Surrogate-model predictions

At the ML-predicted r2SCAN+rVV10 level, YCuS<sub>2</sub>(001) (Pnma) covered by Ru(10-10) (P6<sub>3</sub>/mmc) (remark: this method failed a lab check: work of separation) shows a work of separation of 1.46 J/m².

At the ML-predicted r2SCAN+rVV10 level, GaF<sub>3</sub>(01-12) (R-3c) covered by Hf<sub>2</sub>Ge(112) (I4/mcm) (remark: this method failed a lab check: work of separation) shows a work of separation of 2 J/m².

At the ML-predicted r2SCAN+rVV10 level, TiIr<sub>3</sub>(110) (Pm-3m) covered by ZrIr<sub>3</sub>(100) (Pm-3m) shows a work of separation of 5.68 J/m².

According to ML-predicted r2SCAN+rVV10, a Pd(111)/YSi(111) (CrB type) stack (remark: this method has passed no lab check, and failed one on pairs that react) has a work of separation of 3.7 J/m².

At the ML-predicted r2SCAN+rVV10 level, R-3m B13C2(01-12) on Pnnm NiSb2(010) shows a work of separation of 2.45 J/m².

According to ML-predicted r2SCAN+rVV10, a Zr(0001)/CaZrO<sub>3</sub>(001) (orthorhombic perovskite type) stack (remark: this method failed a lab check: a work of adhesion's change between two substrates) has a work of separation of 2.19 J/m².

At the ML-predicted r2SCAN+rVV10 level, YSe(100) (Fm-3m) covered by Ir<sub>3</sub>Ge<sub>7</sub>(100) (Im-3m) shows a work of separation of 1.86 J/m².

At the ML-predicted r2SCAN+rVV10 level, Pnma Sb2Se3(100) on F-43m ZnS(100) shows a work of separation of 0.41 J/m².

According to ML-predicted r2SCAN+rVV10, AgLaOS(001) (P4/nmm) covered by SiO<sub>2</sub>(10-10) (P3<sub>2</sub>21) has a work of separation of 1.19 J/m².

According to ML-predicted r2SCAN+rVV10, YIr<sub>2</sub>(111) (Fd-3m) covered by SrSn(010) (Cmcm) has a work of separation of 2.23 J/m².

According to ML-predicted r2SCAN+rVV10, AuZn(111) (Pm-3m) covered by Ni<sub>2</sub>In<sub>3</sub>(10-10) (P-3m1) has a work of separation of 2.4 J/m².

According to ML-predicted r2SCAN+rVV10, Ti<sub>2</sub>GaN(0001) (P6<sub>3</sub>/mmc) covered by HoS(100) (Fm-3m) has a work of separation of 2.35 J/m².